A fitted model's guesses for possibly hypothetical materials (not simulated directly):

(NO2)AlF4 [P21/c]; ML-r2SCAN+rVV10 shifted to the HSE06 gap; birefringence at long wavelengths 0.117
PrMoO4Br [P21/c]; ML-r2SCAN shifted to the HSE06 gap; birefringence at long wavelengths 0.078
monoclinic Cs2BaZn2S4 [C2/m]; ML-r2SCAN+rVV10 shifted to the HSE06 gap; birefringence at long wavelengths 0.062
N3H9SBr [P21/m]; ML-r2SCAN+rVV10 shifted to the HSE06 gap; birefringence at long wavelengths 0.065
monoclinic KNa4TePt3ClO11 [P21/m]; ML-r2SCAN shifted to the HSE06 gap; birefringence at long wavelengths 0.196
CuSe2Br [P21/c]; ML-r2SCAN+rVV10 shifted to the HSE06 gap; birefringence at long wavelengths 0.60
monoclinic Na2CeLaS4 [P2/m]; ML-r2SCAN+rVV10 shifted to the HSE06 gap; birefringence at long wavelengths 0.109
monoclinic Tl2UO2Br4 [C2/m]; ML-r2SCAN+rVV10 shifted to the HSE06 gap; birefringence at long wavelengths 0.078
monoclinic SrAs2S4 [Cc]; ML-r2SCAN+rVV10 shifted to the HSE06 gap; birefringence at long wavelengths 0.220
triclinic chromium(III) tetraphosphate (Cr2P4O13) [P-1]; ML-r2SCAN+rVV10 shifted to the HSE06 gap; birefringence at long wavelengths 0.036
Sr6Al2As3P3 [Cc]; ML-r2SCAN+rVV10 shifted to the HSE06 gap; birefringence at long wavelengths 0.061
monoclinic TiV2O7 [P21]; ML-r2SCAN shifted to the HSE06 gap; birefringence at long wavelengths 0.056
K2TlSbO4 [C2/m]; ML-r2SCAN shifted to the HSE06 gap; birefringence at long wavelengths 0.101
trigonal NaLiCeCl6 [P-31c]; ML-r2SCAN+rVV10 shifted to the HSE06 gap; birefringence at long wavelengths 0.029
triclinic C21H28Br6O3 [P1]; ML-r2SCAN+rVV10 shifted to the HSE06 gap; birefringence at long wavelengths 0.122
tetragonal Cl2AsP [P-4m2]; ML-r2SCAN shifted to the HSE06 gap; birefringence at long wavelengths 0.195